Machine-learning estimates, not calculations

Within ML-predicted HSE, a pair made of an Al-for-Si substitution and an interstitial Cu atom in 3C-SiC is found to have a binding energy (positive if they attract) (between neutral defects) of 2.85 eV.
A pair made of a Li-for-Zn substitution and a Si-for-O substitution in ZnO was studied in estimated HSE, where its binding energy (positive if they attract) (Li_Zn(0) + Si_O(+4) → Li_Zn–Si_O(+4)) equals 3.72 eV.
Within estimated HSE, a pair made of a C-for-N substitution and a La-for-Al substitution in AlN is found to have a binding energy (positive if they attract) (C_N(+4) + La_Al(+1) → C_N–La_Al(+5)) of 1.67 eV.
Within ML-HSE, Ca on Ga's site next to interstitial Mn in β-Ga2O3 (C2/m) is found to have a binding energy (positive if they attract) (Ca_Ga(-1) + Mn_i(+2) → Ca_Ga–Mn_i(+1)) of 1.02 eV.